Estimated by a model fitted to DFT

Crystal & Symmetry & System & Functional & Result \\
\hline
4H-carborundum & - & pair made of Bi replacing Si and a C self-interstitial (Bi_Si–Cᵢ) & ML-predicted HSE06 hybrid DFT & association energy for neutral pair from neutral constituents (> 0 is attractive) 0.94 eV \\
baddeleyite (zirconium oxide) & - & pair made of Ga replacing O and N replacing O (Ga_O–N_O) & ML-predicted HSE06 hybrid DFT & association energy for Ga_O••• + N_O′ → (Ga_O-N_O)•• (> 0 is attractive) 2.14 eV \\
monoclinic HfO2 & P21/c & Si on Hf's site next to interstitial Li & surrogate HSE06 hybrid DFT & association energy for Si_Hf′′ + Liᵢ• → (Si_Hf-Liᵢ)′ (> 0 is attractive) 1.45 eV \\
c-elemental silicon & - & pair made of Sb at a substitutional site and an interstitial Cu atom (Sb_Si–Cuᵢ) & ML-estimated HSE06 hybrid DFT & association energy for neutral pair from neutral constituents (> 0 is attractive) 0.25 eV \\